Machine-learning estimates, not calculations

1. Tl(0001) on ScPO4(100): ML-r2SCAN+rVV10 (remark: this method failed a lab check: a work of adhesion's change between two substrates) separation work 0.45 J/m^2
2. orthorhombic PdGe(011) on tetragonal BaZrN2(001): ML-r2SCAN+rVV10 (remark: this method failed a lab check: work of separation) ideal work of separation (W_sep) 0.98 J/m^2
3. trigonal CaMg2Bi2(0001) on hexagonal MoTe2(0001): ML-r2SCAN+rVV10 ideal work of separation (W_sep) 0.38 J/m^2
4. rhombohedral Ti2O3(11-20) on orthorhombic Ta5B6(010): ML-r2SCAN+rVV10 ideal work of separation (W_sep) 2.73 J/m^2
5. I-42d CaGeN2(001) on I4/mmm CaO2(001): ML-r2SCAN+rVV10 ideal work of separation (W_sep) 0.92 J/m^2
6. γ-Ni(100) on InSe(0001) [P-6m2]: ML-r2SCAN+rVV10 (remark: this method failed a lab check: work of separation) ideal work of separation (W_sep) 1.31 J/m^2
7. body-centered cubic Li(110) on tetragonal SnO2(101): ML-r2SCAN+rVV10 (remark: this method failed a lab check: work of separation) ideal work of separation (W_sep) 3.47 J/m^2
8. hexagonal TaB2(10-11) on cubic perovskite RbCaF3(100): ML-r2SCAN+rVV10 (remark: this method failed a lab check: work of separation) ideal work of separation (W_sep) 0.96 J/m^2
9. Pm-3n V3Ge(111) on P63/mmc Hf(0001): ML-r2SCAN+rVV10 ideal work of separation (W_sep) 4.16 J/m^2
10. C2/m CuAl(11-2) on P6/mmm ScB2(10-11): ML-r2SCAN+rVV10 ideal work of separation (W_sep) 3.09 J/m^2
11. orthorhombic NiGe(101) on cubic ZrRu(111): ML-r2SCAN+rVV10 ideal work of separation (W_sep) 4.06 J/m^2
12. cubic AuZn(110) on zircon-type HfSiO4(110): ML-r2SCAN+rVV10 (remark: this method failed a lab check: work of separation) ideal work of separation (W_sep) 0.7 J/m^2
13. tetragonal CuAu(110) on tetragonal Nb21S8(100): ML-r2SCAN+rVV10 ideal work of separation (W_sep) 2.8 J/m^2
14. face-centered cubic Au(100) on cubic Mo3Si(110): ML-r2SCAN+rVV10 ideal work of separation (W_sep) 3.59 J/m^2
15. Im-3m Na(111) on P-6m2 WC(10-11): ML-r2SCAN+rVV10 ideal work of separation (W_sep) 1.26 J/m^2
16. face-centered cubic Pd(111) on monoclinic MgWO4(010): ML-r2SCAN+rVV10 (remark: this method failed a lab check: work of separation) ideal work of separation (W_sep) 0.83 J/m^2
17. Pm-3m PdCu3(110) on P63/m Nb3Te4(10-10): ML-r2SCAN+rVV10 ideal work of separation (W_sep) 2.07 J/m^2
18. CuAu(101) on Bi2O3(−101): ML-r2SCAN+rVV10 (remark: this method failed a lab check: a work of adhesion's change between two substrates) separation work 0.86 J/m^2
19. hexagonal VP(10-10) on tetragonal Ni3P(100): ML-r2SCAN+rVV10 ideal work of separation (W_sep) 3.16 J/m^2
20. rhombohedral RbTmS2(10-11) on tetragonal SnO2(100): ML-r2SCAN+rVV10 ideal work of separation (W_sep) 0.67 J/m^2
21. orthorhombic Nb2C(100) on hexagonal WB2(0001): ML-r2SCAN+rVV10 ideal work of separation (W_sep) 4.61 J/m^2
22. hexagonal LaZn5(11-21) on orthorhombic Mo2C(111): ML-r2SCAN+rVV10 ideal work of separation (W_sep) 3.34 J/m^2
23. cubic GaAs(110) on rhombohedral KErS2(10-14): ML-r2SCAN+rVV10 ideal work of separation (W_sep) 0.52 J/m^2
24. B1 ThSe(100) on cubic CaO(100): ML-r2SCAN+rVV10 (remark: this method failed a lab check: work of separation) ideal work of separation (W_sep) 0.54 J/m^2